Approximate values: calculated results with some random noise added.

With approximate DFT (r2SCAN), the upper limit on E_mig for (0 1 0) in-plane diffusion for interstitial sodium diffusion in polar orthorhombic hafnium oxide (1+ charge state) (remark: 2 of the search's elastic bands or relaxations gave no result, which could hide a lower path) is 1.89 eV.
We report the approximate r2SCAN+rVV10 with HSE06 band edges Schottky barrier height for holes for the VTe2/1L-h-BN contact as 1.9 eV.
The short answer is that the approximate DFT (r2SCAN) migration barrier along [0 0 1] for Ti migration by the interstitial mechanism in ZrSiO4 (I41/amd, zircon-type, charge +2, unpaired electrons: 2) is about 0.85 eV.
Question: For Ga-doped Ag at 900 K, what is the grain-boundary segregation free energy ΔG_seg in approximate DFT (r2SCAN)? Answer: -0.35 eV.
Method: approximate DFT (r2SCAN); property: segregation energy from bulk In0.25Ga0.75N; structure: In0.25Ga0.75N on (0001) GaN with S substitution for N at the interface (impurity sheet density 2.85×10¹⁴ cm⁻²); value: about -0.13 eV.
The approximate r2SCAN+rVV10 with HSE06 band edges functional places the barrier height for electrons going from the substrate to the film for R-3m Sb2Te3(0001) on Fm-3m GeTe(111) at -0.80 eV.
In the case of a complex of an aluminum dopant on a silicon site and a nitrogen dopant on an oxygen site in zircon (ZrSiO4), the lowest energy found at a separation of 3.56 Å relative to the nearest-neighbor pair (charge state -2) from approximate DFT (r2SCAN) is -0.72 eV.
Modelling a complex of boron on the nitrogen site and a beryllium dopant on a boron site in h-boron nitride with approximate DFT (r2SCAN), one finds that the charge-state transition level (0/−) referenced to the VBM is about 1.99 eV.
The entry for Ge in place of Al or Ga at the interface of AlAs on GaAs(001) (1.56×10¹⁴ per cm²) records the approximate DFT (r2SCAN) segregation energy from bulk AlAs as about 0.00 eV.
Density functional theory with approximate r2SCAN+rVV10 with HSE06 band edges puts the barrier height for holes going from the bottom layer to the top layer for a PbFI/GeH heterobilayer (remark: this method failed a lab check: barrier for holes) at about 1.65 eV.
Here the migration barrier for 3D diffusion for interstitial titanium diffusion in zinc-blende ZnSe (2+ charge state, unpaired electrons: 2) (remark: The search reached its limit of time before it had tried every likely hop, so a lower path is likelier than usual) is given by approximate DFT (r2SCAN) as 2.00 eV.
The approximate DFT (r2SCAN) result for the partitioning energy (bulk Al0.25Ga0.75As minus bulk GaAs) of Se in place of As at the interface of Al0.25Ga0.75As on GaAs(001) (1.56×10¹⁴ per cm²) is about 0.0 eV.
The approximate DFT (r2SCAN) value of the lowest energy found at a separation of 4.41 Å relative to the nearest-neighbor pair (charge state 0) for F on O's site next to Na on Sn's site in α-SnO (P4/nmm) is 0.01 eV.
Next is AlP/Al0.125Ga0.875P on GaP(001), where approximate HSE06 + spin-orbit coupling puts the barrier height for electrons going from the first layer to the second layer at about 0.5 eV.
When a complex of a scandium dopant on a hafnium site and an oxygen monovacancy in HZO (Pc, chemically ordered alloy) is treated with approximate PBE0, the E_bind for Sc_Hf× + V_O•• -> (Sc_Hf-V_O)•• (energy cost of separating the pair) is 0.70 eV.
System: Bi in place of N at the interface of AlN on GaN(0001) (0.71×10¹⁴ per cm²); functional: approximate DFT (r2SCAN); segregation energy from bulk AlN: about -1.76 eV.
Method: approximate r2SCAN+rVV10 with HSE06 band edges; property: barrier height for electrons going from the substrate to the film; structure: the SrCuAs(10-10) [P63/mmc]/GeTe(100) [Fm-3m] interface; value: 0.3 eV.
We report the approximate hybrid DFT (HSE06) metastable charge-state transition level (+/0) under the CBM for an oxygen divacancy in rutile titanium dioxide (P42/mnm) (remark: sensitive to the host's soft mode) as about 0.5 eV.
